# Learned estimates of DFT results for materials that may not exist

crystal & space group & functional & universal elastic anisotropy (A$_{U}$) \\
\hline
Ti$_{4}$CoBe$_{3}$ & R-3m & ML-r²SCAN & 0.42 \\